Output of a DFT surrogate for possibly hypothetical materials (not calculations)

Compound, Symmetry, System, Method, Remark, Result
amorphous Si62Pr34Y4 oxide, -, -, ML-DFT (r2SCAN), a learned potential made the glass, formation energy per atom -3.21 eV per atom
SrCa2N2, I4/mcm, interstitial N, ML-DD-RSH-CAM, further charges may be stable, transition level ε(0/-1) measured from the VBM 1.86 eV